The numbers that follow are not calculations or measurements: all are machine-learned estimates of what the specified method would give. Some random noise has been added.

This section concerns a pair made of S incorporated on the O sublattice and N incorporated on the O sublattice (S_{O}–N_{O}) in anatase TiO₂, whose binding energy Eb (neutral pair from neutral constituents, energy cost of separating the pair) in ML-HSE is 0.2 eV.
Turning to the Ag-H pair (Ag_i–H_i) in cubic yttrium oxide, the ML-HSE binding energy of the complex (neutral pair from neutral constituents, positive if bound) amounts to 1.0 eV.
The table lists the ML-HSE binding energy of the complex (neutral defects, positive if bound) for the In-vacancy pair (In_W–Va_Se) in 2H-tungsten(IV) selenide (P6₃/mmc) as 1.2 eV.
For the Te–Ru complex (Te_As–Ru_In) in CuAu-I ordered In₀.₅Ga₀.₅As (P-4m2, no. 115, an ordered alloy), ML-HSE gives the binding energy (positive if they attract) (between neutral defects) as -0.04 eV.
The binding energy (positive if they attract) (between neutral defects) that ML-HSE assigns to a Br–C defect pair (Br_O–C_O) in anatase titanium(IV) oxide (I4_1/amd) is about 2.6 eV.
We consider a C–Au defect pair (Cᵢ–Auᵢ) in zinc blende ZnTe, for which the ML-HSE binding energy (positive if they attract) (between neutral defects) is about 1.13 eV.
In ML-HSE, the pair binding energy (isolated defects minus complex) for neutral defects associated with interstitial Fe next to interstitial Ni in alpha-quartz GeO2 (P3121) is about 1.3 eV.
The ML-HSE number for the E_bind for neutral defects (isolated defects minus complex) of a B vacancy defect adjacent to Li at an interstitial site in boron nitride (F4̄3m) is 8.2 eV.
For reference, the ML-HSE E_bind (isolated defects minus complex) for neutral defects for the As–S complex (AsO–SO) in rutile (TiO2) is 0.49 eV.
The E_bind (energy released on pairing) for neutral defects obtained with ML-HSE for the Na–Na complex (Na_i–Na_i) in fluorite ceria is 1.1 eV.
Result for P on C's site next to Sb on C's site in 3C-SiC (F-43m), ML-HSE level, E_bind (positive = bound) for neutral defects: about 0.7 eV.
The table lists the ML-HSE binding energy (positive if they attract) (between neutral defects) for the vacancy-Na pair (v_Ga–Na_i) in CuAu-I ordered In0.5Ga0.5As (alloy in an ordered configuration) as 2.21 eV.
